Within ML-r2SCAN+U, tetragonal Fr4CuV5O15Br in P4, No. 75 is found to have a formation enthalpy of -2.29 eV atom⁻¹.
Within ML-r2SCAN+rVV10, Al4As3P in P21/c is found to have a r2SCAN-BTE orientationally averaged lattice thermal conductivity at 300 K in the isotopically pure limit of 44 W/m-K.
A fluorine-on-oxygen substitution (FO) in orthorhombic Tl2Ta4O11 in C2221, No. 20 was studied in ML-r2SCAN with HSE06 band edges (remark: further charges may be stable), where its donor level (0/+1) above E_v equals 3.22 eV.
rhombohedral Na5Sr2N in R-3m, No. 166 was studied in ML-r2SCAN+rVV10, where its formation enthalpy equals -0.24 eV atom⁻¹.